{"compound": "Al0.1875Ga0.8125As0.5P0.5/In0.1875Al0.8125P on GaAs(001)", "method": "ML-HSE06+SOC", "remark": "this method failed a lab check", "valence band discontinuity ΔE_v (positive if higher in Al0.1875Ga0.8125As0.5P0.5) [eV]": 0.59}
{"compound": "In0.1875Ga0.8125As0.4375Sb0.5625/GaAs interface (substrate: InP(001))", "method": "ML-HSE06+SOC", "remark": "this method failed a lab check", "valence band discontinuity ΔE_v (positive if higher in In0.1875Ga0.8125As0.4375Sb0.5625) [eV]": 0.35}
{"compound": "InAlP (In fraction 0.125)/Zn0.5625Mg0.4375S0.75Se0.25 interface (substrate: GaAs(001))", "method": "ML-HSE06+SOC", "remark": "this method failed a lab check", "valence band discontinuity ΔE_v (positive if higher in In0.125Al0.875P) [eV]": 0.91}
{"compound": "InAlP (In fraction 0.0625)/AlAsP (P fraction 0.8125) interface (substrate: GaAs(110))", "method": "ML-HSE06+SOC", "remark": "this method failed a lab check", "valence band discontinuity ΔE_v (positive if higher in In0.0625Al0.9375P) [eV]": -0.06}
{"compound": "InGaAs (In fraction 0.3125)/InGaP (In fraction 0.5625) interface (substrate: InP(001))", "method": "ML-HSE06+SOC", "remark": "this method failed a lab check", "valence band discontinuity ΔE_v (positive if higher in In0.3125Ga0.6875As) [eV]": 0.34}
{"compound": "GaSb/ZnSeTe (Te fraction 0.8125) interface (substrate: ZnTe(110))", "method": "ML-HSE06+SOC", "remark": "this method failed a lab check", "valence band discontinuity ΔE_v (positive if higher in GaSb) [eV]": 0.88}
{"compound": "In0.8125Ga0.1875As0.5625P0.4375/GaP interface (substrate: AlAs0.5P0.5(001))", "method": "ML-HSE06+SOC", "remark": "this method failed a lab check", "valence band discontinuity ΔE_v (positive if higher in In0.8125Ga0.1875As0.5625P0.4375) [eV]": 0.49}
{"compound": "AlGaSb (Al fraction 0.75)/In0.125Al0.875As0.6875Sb0.3125 interface (substrate: InAs(110))", "method": "ML-HSE06+SOC", "remark": "this method failed a lab check", "valence band discontinuity ΔE_v (positive if higher in Al0.75Ga0.25Sb) [eV]": 0.36}
{"compound": "InGaAs (In fraction 0.9375)/In0.8125Al0.1875As0.6875Sb0.3125 interface (substrate: In0.625Al0.375As(001))", "method": "ML-HSE06+SOC", "remark": "this method failed a lab check", "valence band discontinuity ΔE_v (positive if higher in In0.9375Ga0.0625As) [eV]": -0.29}
{"compound": "InGaP (In fraction 0.125)/GaAsP (P fraction 0.375) interface (substrate: Al0.9375Ga0.0625P(001))", "method": "ML-HSE06+SOC", "remark": "this method failed a lab check", "valence band discontinuity ΔE_v (positive if higher in In0.125Ga0.875P) [eV]": -0.42}
{"compound": "InSb/AlGaSb (Al fraction 0.5) interface (substrate: AlSb(001))", "method": "ML-HSE06+SOC", "remark": "this method failed a lab check", "valence band discontinuity ΔE_v (positive if higher in InSb) [eV]": 0.49}
{"compound": "InGaAs (In fraction 0.625)/In0.5625Al0.4375As0.875Sb0.125 interface (substrate: GaAs(001))", "method": "ML-HSE06+SOC", "remark": "this method failed a lab check", "valence band discontinuity ΔE_v (positive if higher in In0.625Ga0.375As) [eV]": 0.02}
{"compound": "ZnCdSe (Zn fraction 0.375)/InGaP (In fraction 0.9375) interface (substrate: GaSb(001))", "method": "ML-HSE06+SOC", "remark": "this method failed a lab check", "valence band discontinuity ΔE_v (positive if higher in Zn0.375Cd0.625Se) [eV]": -0.44}
{"compound": "Si/SiGe (Ge fraction 0.03125) interface (substrate: Ge(001))", "method": "ML-HSE06+SOC", "remark": "this method failed a lab check", "valence band discontinuity ΔE_v (positive if higher in Si) [eV]": -0.02}
{"compound": "SiGe (Ge fraction 0.0625)/Ge interface (substrate: Si0.75Ge0.25(001))", "method": "ML-HSE06+SOC", "remark": "this method failed a lab check", "valence band discontinuity ΔE_v (positive if higher in Si0.9375Ge0.0625) [eV]": -0.90}
{"compound": "Hg0.25Zn0.625Cd0.125S/InAlAs (In fraction 0.25) interface (substrate: AlAs0.9375P0.0625(001))", "method": "ML-HSE06+SOC", "remark": "this method failed a lab check", "valence band discontinuity ΔE_v (positive if higher in Hg0.25Zn0.625Cd0.125S) [eV]": -0.94}
{"compound": "InGaAs (In fraction 0.375)/GaAsP (P fraction 0.1875) interface (substrate: GaAs(001))", "method": "ML-HSE06+SOC", "remark": "this method failed a lab check", "valence band discontinuity ΔE_v (positive if higher in In0.375Ga0.625As) [eV]": 0.21}
{"compound": "In0.4375Ga0.5625P0.4375Sb0.5625/In0.5Al0.5As0.5Sb0.5 interface (substrate: GaSb(001))", "method": "ML-HSE06+SOC", "remark": "this method failed a lab check", "valence band discontinuity ΔE_v (positive if higher in In0.4375Ga0.5625P0.4375Sb0.5625) [eV]": 0.23}
{"compound": "InAs/In0.4375Ga0.5625As0.5Sb0.5 interface (substrate: GaSb(110))", "method": "ML-HSE06+SOC", "remark": "this method failed a lab check", "valence band discontinuity ΔE_v (positive if higher in InAs) [eV]": -0.37}
{"compound": "InAsP (P fraction 0.25)/InAsP (P fraction 0.375) interface (substrate: InP(001))", "method": "ML-HSE06+SOC", "remark": "this method failed a lab check", "valence band discontinuity ΔE_v (positive if higher in InAs0.75P0.25) [eV]": 0.07}
{"compound": "InP/InAsSb (Sb fraction 0.25) interface (substrate: Al0.5Ga0.5Sb(001))", "method": "ML-HSE06+SOC", "remark": "this method failed a lab check", "valence band discontinuity ΔE_v (positive if higher in InP) [eV]": -0.47}
{"compound": "GaAsP (P fraction 0.875)/GaAsP (P fraction 0.0625) interface (substrate: GaAs0.125P0.875(001))", "method": "ML-HSE06+SOC", "remark": "this method failed a lab check", "valence band discontinuity ΔE_v (positive if higher in GaAs0.125P0.875) [eV]": -0.57}
{"compound": "In0.9375Al0.0625As0.25P0.75/Hg0.1875Zn0.125Cd0.25Mg0.4375S0.75Se0.25 interface (substrate: GaSb(110))", "method": "ML-HSE06+SOC", "remark": "this method failed a lab check", "valence band discontinuity ΔE_v (positive if higher in In0.9375Al0.0625As0.25P0.75) [eV]": 0.91}
{"compound": "ZnMgS (Zn fraction 0.0625)/In0.25Al0.4375Ga0.3125As interface (substrate: GaAs(001))", "method": "ML-HSE06+SOC", "remark": "this method failed a lab check", "valence band discontinuity ΔE_v (positive if higher in Zn0.0625Mg0.9375S) [eV]": -2.33}